Estimates for ideal, clean interfaces

## hexagonal CdSe(112̄0) deposited on BaSnF₆(101̄0)
ML-r²SCAN+rVV10 results
ideal work of separation (W_sep): 0.37 J m⁻²